Rough figures, taken from calculations and perturbed at random

silicon, C at a Si site paired with a Cl atom at an interstitial site
functional: approximate HSE06
remark: the host may rearrange around C_Si–Cl_i(0)
position of the +1/0 level above the VBM: 1.06 eV

zinc-blende GaP in F-43m, Si in place of one Ga atom next to a Si_Ga substitution
functional: approximate HSE06
binding energy (positive if they attract) (Si_Ga(+1) + Si_Ga(+1) + 2 e⁻ → Si_Ga–Si_Ga(0)): 0.69 eV

α-Al2O3, substitutional carbon on the oxygen sublattice paired with a fluorine atom occupying an oxygen site
functional: approximate HSE06
(+1/0) level measured from the valence band maximum: 2.75 eV

CdTe in F-43m, Zr interstitial [+4], zinc-blende
functional: approximate r2SCAN
migration barrier (in all three dimensions): 1.89 eV

Ta, Ti_Ta–V_Ta pair, bcc
functional: approximate r2SCAN
diffusion barrier (in all three dimensions): 0.87 eV

β-Ga2O3, C on O's site next to interstitial H
functional: approximate HSE06
remark: C_O–H_i(+5) may not be converged; the host may rearrange around C_O–H_i(+5)
binding energy of the pair in charge state +5: -1.09 eV

wurtzite ZnO, vacant Zn site
functional: approximate HSE06
transition level for +1/0 relative to the VBM: 0.26 eV

cubic BN, 0 state of interstitially diffusing He
functional: approximate r2SCAN
long-range migration barrier (in all three dimensions): 2.03 eV